Within ML-r2SCAN with HSE06 band edges, europium replacing lanthanum (Eu_{La}) in LaOF [P4/nmm, no. 129] (remark: further charges may be stable) is found to have a transition level above valence band (0/-1) of 3.9 eV.

Within ML-r2SCAN with HSE06 band edges, chlorine replacing sulfur (Cl_{S}) in Ag3AsS4 [Pmn21, no. 31] (remark: further charges may be stable) is found to have a transition level above valence band (0/-1) of 0.9 eV.

Mg on In's site in InGa2As3 [Cc] was studied in ML-DD-RSH-CAM (remark: further charges may be stable), where its transition level above valence band (0/-1) equals 0.0 eV.

Nitrogen replacing sulfur (N_{S}) in gallium sulfide GaS [P63/mmc, no. 194] was studied in ML-DD-RSH-CAM (remark: further charges may be stable), where its transition level above valence band (0/-1) equals 1.0 eV.